Values estimated by a neural network (not first-principles results).

Au vacancy (V_Au) diffusion in Au5In2Ga [P1] (path: the easiest) was studied in ML-r2SCAN on a learned potential's paths, where its activation energy for migration equals 0.48 eV.
Within ML-r²SCAN, HfCu4Al8 [I4/mmm] is found to have a plasma energy ħω_p of 4.25 eV.